| crystal | space group | system | functional | median heat-carrier MFP [nm] |
|---|---|---|---|---|
| Mg2Tl4Cd2NiO12 | C2, no. 5 | T/K = 300 | ML-r2SCAN+U+rVV10 | 56 |
| calcium pyroborate | P-6, no. 174 | T/K = 300 | ML-r2SCAN meta-GGA | 11 |
| Ca4MgSc2Ga2S11 | Cmc21 | at 300 K | ML-r2SCAN meta-GGA | 17 |
| CaSrAs2O7 | P-1 | at 300 K | ML-r2SCAN meta-GGA | 9 |
| PbGaIO6 | P312, no. 149 | T/K = 300 | ML-r2SCAN meta-GGA | 10 |
| NaCuAl2S4 (sodium copper aluminum sulfide) | Pc, no. 7 | T/K = 300 | ML-r2SCAN meta-GGA | 54 |
| LaSCl | Pnma | at 300 K | ML-r2SCAN+rVV10 | 13 |
| Ge4S3Se | R3m | at 300 K | ML-r2SCAN+rVV10 | 14 |
| Sr3Al12H6C5S14 | I-4 | at 300 K | ML-r2SCAN+rVV10 | 12 |
| Li6MnSnPb3O10 | Cm, no. 8 | T/K = 300 | ML-r2SCAN meta-GGA | 25 |
| Al2Pd4O11 (aluminum palladium oxide) | P-1, no. 2 | T/K = 300 | ML-r2SCAN+rVV10 | 132 |
| Cu3NiO4 (copper nickel oxide) | Cmmm, no. 65 | T/K = 300 | ML-r2SCAN meta-GGA | 75 |